Rough figures, taken from calculations and perturbed at random

approximate DFT-HSE06 predicts that a defect pair of a Cu interstitial defect and Ga replacing Si in quartz (SiO2) in P3221 has a (+/0) charge transition level below the CBM of 5 eV.

approximate DFT-HSE06 gives a defect pair of Zr replacing Al and Zn replacing Al in α-Al2O3 a (0/-) charge transition level below the CBM of 0.7 eV.